Cu2GaSr3Ge3 [R3m] | ML-DFT (r2SCAN) (remark: without LO-TO splitting) | maximum zone-center phonon frequency (no LO-TO splitting): 224 cm^-1
Pnma GeSe(001)/Fm-3m BaSe(100) | ML-r²SCAN+rVV10 with HSE06 band edges | valence band offset (GeSe relative to BaSe): 0.87 eV